Approximate values: calculated results with some random noise added.

The approximate r2SCAN prediction for the energy relative to the main interface site (in place of Ga, in the interior of GaAs) of aluminum sitting on gallium or indium sites where the In0.5Ga0.5P layer meets the underlying GaAs(001) (1.56 x 10^14 cm^-2) is about 0.11 eV.
The energy relative to the main interface site (in place of Ga, in the second atomic layer of GaAs) for iron sitting on aluminum or gallium sites where the AlAs layer meets the underlying GaAs(001) (1.56 x 10^14 cm^-2), according to approximate HSE06, is 0.04 eV.
Applied to Sc substituting for Al, Ga or In at the In0.5Al0.5P/In0.5Ga0.5P(001) interface (1.55 x 10^14 cm^-2), approximate r2SCAN gives the energy relative to the main interface site (in place of In, in the interior of In0.5Al0.5P) as about 0.11 eV.
The approximate HSE06 functional places the energy relative to the main interface site (in place of As, in the first atomic layer of In0.5Ga0.5As) for tellurium sitting on arsenic or phosphorus sites where the In0.5Ga0.5As layer meets the underlying InP(001) (1.43 x 10^14 cm^-2) at about 0.00 eV.
System: a substitutional Ga impurity (Ge or Si site) at the Si0.5Ge0.5-on-Si(111) interface (1.95 x 10^14 cm^-2) (remark: the alloy is an ordered stand-in); functional: approximate HSE06; energy relative to the main interface site (in place of Si, in the second atomic layer of Si0.5Ge0.5): about 0.01 eV.
Approximate r2SCAN puts the energy relative to the main interface site (in place of P, in the interior of In0.5Ga0.5P) for antimony occupying the phosphorus site at the boundary between the In0.5Al0.5P layer and the underlying In0.5Ga0.5P(001) (1.55 x 10^14 cm^-2) at 0.04 eV.
Evaluating the energy relative to the main interface site (in place of Ga, in the interior of In0.5Ga0.5As) for Mg substituting for Al, Ga or In at the In0.5Al0.5As/In0.5Ga0.5As(001) interface (1.44 x 10^14 cm^-2) with approximate r2SCAN gives -0.07 eV.
For selenium occupying the arsenic site at the boundary between the Al0.5Ga0.5As layer and the underlying GaAs(001) (1.56 x 10^14 cm^-2), the approximate r2SCAN energy relative to the main interface site (in place of As, in the second atomic layer of Al0.5Ga0.5As) is about 0.0 eV.
For Sn_Ge at the GaAs/Ge(001) heterointerface (1.55 x 10^14 cm^-2), the energy relative to the main interface site (in place of Ge, in the first atomic layer of Ge) at the approximate r2SCAN level of theory is about 0.00 eV.
